Estimates for ideal, clean interfaces

Crystal & Functional & Interface separation energy [J/m2] \\
\hline
LaNi2(100) on a Cu(111) substrate & estimated r2SCAN+rVV10 & 2.9 \\